- TiCr₂ on InAlAs₂(110): ML-r2SCAN with HSE06 band edges (remark: this method failed a lab check) n-type barrier height 0.41 eV
- amorphous 73.9HfO₂·17.4SiO₂·8.7Ta₂O₅: ML-r2SCAN+rVV10 (remark: a learned potential made the glass) Young's modulus (Y) 123 GPa
- monoclinic FeIn₁₃ [C2/m, monoclinic], (010) surface: ML-r2SCAN meta-GGA WF 4.01 eV
- monoclinic ErScFeNiSn₂ [P2₁/m, monoclinic], (201̄) surface: ML-r2SCAN meta-GGA WF 3.51 eV
- orthorhombic ordered Sr₀.₅Ca₀.₅TiO₃ [Amm2, orthorhombic], (100) surface: ML-r2SCAN+rVV10 ionization energy 5.08 eV
- amorphous N70Zr30 oxide: ML-r2SCAN with HSE06's shift (remark: a learned potential made the glass; this method failed a lab check) estimated optical band gap (Tauc) 4.34 eV
- silver hexafluorotantalate (102) with a Sb₂Te₂Se(0001) overlayer: ML-r2SCAN+rVV10 (remark: this method failed a lab check) W_sep 0.28 J m⁻²
- B2TeSe [R3m], (0001) surface: ML-r2SCAN meta-GGA surface energy per unit area 0.06 J m⁻²